{"formula": "PaSmO4", "sg": "I41/amd, no. 141", "xc": "ML-r²SCAN", "average electron effective mass [mₑ]": 3.1}
{"formula": "C16H22F4Pa2N2", "sg": "P-1", "xc": "ML-r²SCAN+rVV10", "average electron effective mass [mₑ]": 24.8}